Machine-learning estimates for possibly hypothetical materials (not simulated directly).

amorphous silicon aluminum scandium oxynitride (Al/(Si+Al+Sc) = 0.37, Sc/(Si+Al+Sc) = 0.09, N/(N+O) = 0.5)
functional: ML-r2SCAN
remark: a learned potential made the glass
static relative permittivity εr: 9

copper manganese selenide Cu3MnSe4 in P-43m, #215, neutral Va_Se center, Se-rich
functional: ML-r²SCAN+rVV10
defect formation enthalpy ΔHf: 2.5 eV

In6Ca2Se16S in Pmmn, #59
functional: ML-r²SCAN and r²SCAN+rVV10
electronic part of the relative permittivity (εel): 7.7

amorphous tantalum silicon yttrium oxynitride (Si/(Ta+Si+Y) = 0.37, Y/(Ta+Si+Y) = 0.12, N/(N+O) = 0.11)
functional: ML-r2SCAN
remark: a learned potential made the glass
estimated energy gap including band tails: 3.2 eV

intermetallic Zr4NiSn in P4/mcc, #124
functional: ML-r2SCAN
formation energy from the elements: -0.4 eV/atom

stannite SnCdAg2S4, (001)-oriented surface, from the bulk band edges
functional: ML-HSE06
ionization energy: 5.8 eV

P-3m1 Nd2O3(0001) on Fm-3m BaS(100)
functional: ML-r²SCAN+rVV10 with HSE06 band edges
remark: 4f levels left out
valence band offset Ev(Nd2O3) − Ev(BaS): -1.1 eV

intermetallic Hf3Mn3Zn2Ir4 in Pmn21, #31
functional: ML-r2SCAN
unscreened plasma frequency: 1.9 eV

Ac2N2Se in I41/amd, #141, (112)-oriented surface
functional: ML-r2SCAN
ionization energy: 2.6 eV

intermetallic ScZr2Co9 in C2/m, #12, (201)-oriented surface
functional: ML-r2SCAN
surface energy per unit area: 2.3 J m⁻²

TiN(001) on rock salt-structured VN(110)
functional: ML-r²SCAN+rVV10
remark: this method failed a lab check
work of interfacial separation per unit area: 2.5 J m⁻²

monolayer ZrSe3/Sc(0001)
functional: ML-r²SCAN+rVV10 with HSE06 band edges
remark: this method failed a lab check
n-SBH: 0.0 eV